Machine-learning estimates, not calculations

formula & system & method & remark & ε(-/3-) − E$_v$ [eV] \\
\hline
ferroelectric orthorhombic hafnia & Y–O defect pair (Y$_{Hf}$–O$_{i}$) & estimated HSE06 hybrid DFT & shallow levels aren't counted & 2.45 \\